ML estimates for materials that may not exist (not simulated directly):

ML-r2SCAN meta-GGA run on MoRu2 in P63/mmc, (10-14) surface finished: work function = 4.54 eV